Estimates for ideal, clean interfaces

Task: estimate the ML-r2SCAN+rVV10 result for Os(0001)/YScO3(110) (remark: this method failed a lab check: work of separation).
Answer: work of separation 1.7 J m-2

Task: estimate the ML-r2SCAN+rVV10 result for P4/mmm NbIr(110) on P63/mmc ZrNi3(10-10).
Answer: work of separation 4.8 J m-2

Q: What does ML-r2SCAN+rVV10 give for YB2(10-10)/LaCu2(0001)?
A: The work of separation is 4.1 J m-2.

Q: What does ML-r2SCAN+rVV10 give for In(110)/Na(110)?
A: The work of separation is 1 J m-2.

Task: estimate the ML-r2SCAN+rVV10 result for Fm-3m Co2FeSi(111) on Fd-3m Si(111) (remark: this method failed a lab check: work of separation).
Answer: work of separation 4.5 J m-2

Task: estimate the ML-r2SCAN+rVV10 result for P63/mmc Tm(0001) on Im-3m W(100).
Answer: work of separation 3.9 J m-2

Task: estimate the ML-r2SCAN+rVV10 result for Ta(100)/Sr2Ge(010) (remark: this method failed a lab check: work of separation).
Answer: work of separation 2 J m-2

Task: estimate the ML-r2SCAN+rVV10 result for LuMg(111)/Ti3O(0001).
Answer: work of separation 3.1 J m-2

Task: estimate the ML-r2SCAN+rVV10 result for Pm-3m VRh3(111) on P63/mmc Ti2AlC(0001).
Answer: work of separation 5.3 J m-2

Q: What does ML-r2SCAN+rVV10 give for Zr(0001)/SnS2(0001) (remark: this method failed a lab check: work of separation)?
A: The work of separation is 3.4 J m-2.

Q: What does ML-r2SCAN+rVV10 give for RuSb2(010)/Bi2O2Te(101)?
A: The work of separation is 0.5 J m-2.

Task: estimate the ML-r2SCAN+rVV10 result for LaB6(111)/MgMoN2(0001) (remark: this method failed a lab check: work of separation).
Answer: work of separation 1.9 J m-2

Task: estimate the ML-r2SCAN+rVV10 result for ThRh3(111)/Al(111).
Answer: work of separation 4 J m-2

Q: What does ML-r2SCAN+rVV10 give for Fm-3m SrCl2(110) on I222 Ag2BaSnSe4(001)?
A: The work of separation is 0.4 J m-2.

Task: estimate the ML-r2SCAN+rVV10 result for NbAs2(001)/Zr2Se(100).
Answer: work of separation 2 J m-2

Q: What does ML-r2SCAN+rVV10 give for BaCO3(001)/Si2N2O(100)?
A: The work of separation is 0.6 J m-2.

Task: estimate the ML-r2SCAN+rVV10 result for SrPo(100)/SrN2O6(100).
Answer: work of separation 0.4 J m-2